Estimates, from a fitted model

For each compound: ML-estimated linear thermal expansion coefficient [×10⁻⁶ K⁻¹]; ML-estimated formation enthalpy [eV/atom]; ML-estimated highest phonon frequency [cm⁻¹]
LiAg3TiS4, 12 -0.78 449
Nb0.7488V0.0832B2, 7.0 -0.69 878
TlDySn2S3Se3, 12 -0.88 319
CuSeO4, 13 -0.82 937
BaIn2GeS6, 11 -1.08 414
V4ZnCr0.92Ni0.08O8, 8 -2.43 718
Yb0.3Co4Al0.8Sb11.2, 12 -0.20 293
Sr3Cr2(SiO4)3, 8 -3.13 952